ML-DFT (r2SCAN) predicts that amorphous (Ta2O5)0.285(Bi2O3)0.228(GeO2)0.374(La2O3)0.114 (remark: a learned potential made the glass) has a static dielectric constant of 19.3.

ML-r2SCAN with hybrid band edges predicts that amorphous Ta0.7Zn0.3O2.05 on Si (remark: a learned potential made the glass; this method failed a lab check) has a conduction-band offset ΔE_c (barrier for electrons) of 0.81 eV.

an ML model of a dielectric-dependent hybrid+SOC predicts that Ba0.5Ca0.5Sn0.5Ti0.5O3/Sr0.5Ca0.5Sn0.25Ti0.75O3, coherently strained to (001)-oriented BiLuO3 (remark: this method failed a lab check) has a conduction-band edge of Sr0.5Ca0.5Sn0.25Ti0.75O3 above that of Ba0.5Ca0.5Sn0.5Ti0.5O3 of -0.75 eV.

ML-r2SCAN+rVV10 with HSE06 band edges predicts that monolayer MoS2 on VN(100) (remark: this method failed a lab check) has an n-type barrier height of 0.22 eV.

ML-r2SCAN and PBEsol+U predicts that H3 Li4 N3 Zn1 (Imm2, No. 44) has an ε_∞ of 3.86.

ML-r2SCAN+rVV10 predicts that Cl4 Na2 O2 U1 (C2/m, No. 12) has a compression modulus of 21.0 GPa.

an ML model of a learned potential predicts that amorphous (SiO2)0.878(La2O3)0.042(TiO2)0.063(Sc2O3)0.016 has a dens. of 2.54 g/cc.

ML-r2SCAN+rVV10 gives Li3SmAt6 (C2/m) (at 300 K) a lattice thermal conductivity κ_pure of isotopically pure material of 0.47 W/mK.

ML-RPBE predicts that the C2 N1 Ta4 (02-21) surface (R-3m, No. 166) has an adsorption energy of atomic nitrogen at the GGA-RPBE level of -2.41 eV.

ML-B3LYP predicts that Sc5O6(BO3) (Cmc21) has an ε_∞ of 3.59.

ML-r2SCAN+rVV10 predicts that bilayer AsSe2 (remark: this method failed a lab check) has a work of adhesion (W_ad) of 0.303 J/m².

ML-DFT (r2SCAN) gives N3Tc on a-ZrO2 (remark: a learned potential made the glass; this method failed a lab check) an effective gate work function φ_m,eff of 4.23 eV.

ML-DFT (r2SCAN) gives Cd1 K2 S2 Se1 Sn1 Te1 (P1, No. 1) an estimated band gap of 2.17 eV.

ML-r2SCAN+rVV10 with HSE06 band edges gives the TiN(001)–GaPO4(01−12) interface an n-type barrier height of 1.82 eV.

ML-r2SCAN+rVV10 with HSE06 band edges predicts that monolayer Sb2Te3/Cd(10-10) (remark: this method failed a lab check) has an n-type barrier height of -0.24 eV.

ML-DFT (r2SCAN) predicts that the magnesium calcium tin oxide Mg3CaSn4O12 (Pmmm, No. 47) has a m_e* of 0.31 mₑ.

ML-r2SCAN+rVV10 predicts that amorphous (ZrO2)0.75(La2O3)0.25 (remark: a learned potential made the glass) has a Young's modulus of elasticity of 109 GPa.

ML-HSE06+SOC gives InxGa1−xSb (x = 0.3125)/In0.875Al0.125As0.875Sb0.125, coherently strained to (001)-oriented ZnTe (remark: this method failed a lab check) a conduction-band edge of In0.875Al0.125As0.875Sb0.125 above that of In0.3125Ga0.6875Sb of -0.64 eV.

ML-r2SCAN+rVV10 with HSE06 band edges gives the Cmc21 BaZnF4(010)/Amm2 BaTiO3(010) interface a valence-band edge of BaZnF4 above that of BaTiO3 of -2.35 eV.

ML-r2SCAN+U gives the calcium nickel oxide Ca2Ni3O8 (P4332, No. 212) (remark: without LO-TO splitting) an ω_max(Γ) of 681 cm-1.

ML-r2SCAN+rVV10 with HSE06 band edges predicts that a Pbcn Mo2C(101) contact on R-3m RbLaS2(10-14) (remark: this method failed a lab check) has an n-type barrier height of 0.66 eV.

ML-DFT (r2SCAN) gives the (1 1 2) surface plane of GdMg2Ir intermetallic (Cmcm, No. 63) a specific surface energy of 1.06 J/m².

ML-r2SCAN+rVV10 with HSE06 band edges gives the I-42d AgGaTe2(101)/P-3m1 TiS2(0001) interface a valence-band edge of AgGaTe2 above that of TiS2 of 0.22 eV.

ML-DFT (r2SCAN) gives the calcium yttrium nitride Ca2YN2 (R-3m, No. 166) an electrical resistivity at 300 K of 14.9 μΩ cm.

ML-r2SCAN+rVV10 with HSE06 band edges gives monolayer BiOCl/Al(100) (remark: this method failed a lab check) an n-type barrier height of -0.20 eV.

ML-r2SCAN+rVV10 predicts that K2ScHg2BiTe8 (P2/m) has a hole effective mass of 0.68 mₑ.

ML-hybrid DFT (HSE06) gives the uranium tantalum phosphide UTaP10 (Fmmm, No. 69) an estimated band gap of 0.00 eV.

ML-DFT (r2SCAN) predicts that the interface between Hf2Ni and AlGaSb2(001) has an interface energy per unit area of 0.30 J/m².

ML-DFT (r2SCAN) predicts that Co alloyed with Sb (T = 450 K) has a grain boundary segregation free energy of -0.69 eV.

ML-DFT (r2SCAN) gives neutral V_N in C3 Hf4 N1 (R-3m, No. 166) (nitrogen-rich environment) an E_form of 3.55 eV.

ML-DFT (r2SCAN) predicts that the (10-14) surface of W2ReC3 (R32) has an electron work function of 4.60 eV.

ML-DFT (r2SCAN) predicts that the (1 0 -1) surface plane of gallium aluminum oxide Ga2Al4O9 (P-1, No. 2) has a valence band maximum below the vacuum level of 6.93 eV.